Estimated by a model fitted to DFT

* Pnma HfSi(110) on Fddd Sc2Se3(001): estimated r²SCAN+rVV10 (remark: this method failed a lab check: work of separation) work of separation per unit area 1.34 J m⁻²